Estimates for ideal, clean interfaces

film of Zr(0001) on VB2(10-11)
functional: ML-r2SCAN+rVV10
work of separation W_sep: 4.62 J/m^2

film of ZrB2(11-20) on Pd2B(101)
functional: ML-r2SCAN+rVV10
work of separation W_sep: 3.47 J/m^2

film of Ir3Si(101) on Ta2AlC(0001)
functional: ML-r2SCAN+rVV10
work of separation W_sep: 6.57 J/m^2

C2/m TaSb2(10-1) on P-3m1 PtTe2(0001)
functional: ML-r2SCAN+rVV10
work of separation W_sep: 0.43 J/m^2

Fm-3m HoS(100) on R-3m MoB2(10-14)
functional: ML-r2SCAN+rVV10
work of separation W_sep: 2 J/m^2

film of MgAs4(100) on GdTaO4(001)
functional: ML-r2SCAN+rVV10
work of separation W_sep: 0.6 J/m^2

film of RuAl2(001) on InS(100)
functional: ML-r2SCAN+rVV10
work of separation W_sep: 1.12 J/m^2

film of BaHCl(001) on BAs(110)
functional: ML-r2SCAN+rVV10
work of separation W_sep: 0.25 J/m^2

R-3 MgPSe3(0001) on C2/c Ta2O5(100)
functional: ML-r2SCAN+rVV10
work of separation W_sep: 0.3 J/m^2

film of TbMg(100) on CaMoO4(001)
functional: ML-r2SCAN+rVV10
remark: this method failed a lab check: work of separation
work of separation W_sep: 2.81 J/m^2

film of Ti(0001) on Pd2Si(0001)
functional: ML-r2SCAN+rVV10
work of separation W_sep: 4.15 J/m^2

film of Pd(110) on Nb(111)
functional: ML-r2SCAN+rVV10
work of separation W_sep: 5.44 J/m^2

film of Mo3Ge(111) on LaPb3(100)
functional: ML-r2SCAN+rVV10
work of separation W_sep: 2.45 J/m^2

Pm-3m MgAu(100) on P4/mmm TiAl(101)
functional: ML-r2SCAN+rVV10
work of separation W_sep: 2.74 J/m^2

film of Ta4AlC3(0001) on NbRh3(111)
functional: ML-r2SCAN+rVV10
work of separation W_sep: 5.38 J/m^2

film of AgCoO2(0001) on hexagonal Si3N4(10-10)
functional: ML-r2SCAN+rVV10
work of separation W_sep: 1.79 J/m^2

film of ZrSi2(021) on SrNbO3(100)
functional: ML-r2SCAN+rVV10
work of separation W_sep: 2.12 J/m^2

P4/mmm TiAlN2(001) [rock salt (100)] on P6/mmm YCo5(10-10)
functional: ML-r2SCAN+rVV10
work of separation W_sep: 3.38 J/m^2

film of ZrB2(11-20) on SrSe(100)
functional: ML-r2SCAN+rVV10
remark: this method failed a lab check: work of separation
work of separation W_sep: 1.05 J/m^2

Cu3Au(111) bonded to VN(110)
functional: ML-r2SCAN+rVV10
remark: this method has passed no lab check, and failed one on pairs that react
work of separation W_sep: 2.7 J/m^2

P-3m1 MgBr2(0001) on Fddd RuAl2(111)
functional: ML-r2SCAN+rVV10
work of separation W_sep: 0.24 J/m^2

film of NdTe(100) on Ru(10-10)
functional: ML-r2SCAN+rVV10
work of separation W_sep: 2.85 J/m^2

film of CaSb2O6(10-12) on K2S3(010)
functional: ML-r2SCAN+rVV10
work of separation W_sep: 0.88 J/m^2

film of Er(10-10) on TlF(100)
functional: ML-r2SCAN+rVV10
remark: this method failed a lab check: work of separation
work of separation W_sep: 1.27 J/m^2

P4/mmm CoPt(001) on I4/mcm TlInSe2(100)
functional: ML-r2SCAN+rVV10
remark: this method failed a lab check: work of separation
work of separation W_sep: 1.89 J/m^2

I41/a CaMoO4(001) on P21/m HfSe3(101)
functional: ML-r2SCAN+rVV10
work of separation W_sep: 0.43 J/m^2

film of HfC(100) on CoPt(001)
functional: ML-r2SCAN+rVV10
work of separation W_sep: 3.24 J/m^2

Fm-3m VN(100) on Pm-3m SrTl(110)
functional: ML-r2SCAN+rVV10
work of separation W_sep: 1.23 J/m^2

film of TiB2(10-12) on Ba2ZrO4(001)
functional: ML-r2SCAN+rVV10
remark: this method failed a lab check: work of separation
work of separation W_sep: 1.31 J/m^2

film of Mo3Si(110) on Sr3GeO(010)
functional: ML-r2SCAN+rVV10
remark: this method failed a lab check: work of separation
work of separation W_sep: 1.84 J/m^2

film of orthorhombic SrZrO3(010) on RbF(100)
functional: ML-r2SCAN+rVV10
work of separation W_sep: 1.54 J/m^2

film of CuGaS2(110) on hexagonal BN(0001)
functional: ML-r2SCAN+rVV10
work of separation W_sep: 0.26 J/m^2